Estimates, from a fitted model

Columns: ML-estimated band gap [electron-volts]; ML-estimated bulk modulus K [GPa]; ML-estimated thermal conductivity [W/(m K)]; ML-estimated high-frequency dielectric constant
Pr₃Br₂.₁WCl₀.₉O₆ | 3.32 89 1.21 4.45
Rb₀.₉₇Cs₀.₀₃Zn₂BCl₂O₃ | 6.33 26.8 2.16 2.36
CsPdBr₀.₃₇Cl₂.₆₃ | 1.96 14.9 0.75 3.65
Al₀.₉₂In₀.₀₈P | 2.47 87 20.7 7.5
Ba₃BPSe₇ | 2.21 31.0 0.71 5.3
Bi₁.₉₄As₀.₀₆S₃ | 1.27 36.4 0.74 12.8
Li₃SbS₄ (I-42m, tetragonal) | 2.79 31.2 3.93 4.32
Co₄Sc₈Ba₅O₂₁ | 2.43 132 2.36 4.16
FeGe₄As₄ | 0.58 74 2.42 21.4
TmAgTe₁.₉₆S₀.₀₄ | 1.22 46.2 0.73 9.4
BaCa1.92Cu0.08MgSi2O8 | 4.27 108 3.04 3.03
Y₄CuLu₂O₁₀ | 2.64 144 2.84 4.10
ZnGeO₃ | 4.75 195 7.2 3.76
MgGeAs₂ | 1.49 63 8.4 9.7
SrTeMo₂O₉ | 3.14 55 1.33 4.59
Al₃NaS₅ | 4.03 30.6 2.45 4.28
Ba₀.₃Sr₂.₇P₂O₈ | 7.31 88 1.83 2.89
HoSbSe₂O | 0.87 63 1.53 15.2
Rb₀.₂Tl₀.₈Br | 3.06 16.4 0.380 4.36
Ag₂Ca₃S₄ | 2.82 62 1.65 5.6
Al₀.₉₄In₀.₀₆S | 2.70 38.2 4.18 6.2
K₂SiS₄ (Pnma, orthorhombic) | 3.17 18.1 1.13 3.68
Ag3SBr0.78I0.22 | 1.07 44.5 0.241 6.2
Al₂FeS₃.₄Se₀.₆ | 1.84 56 2.28 5.6